The (111) surface of LaAuNi (space group C2/m) was studied in ML-r²SCAN, where its E_surf equals 0.93 J/m².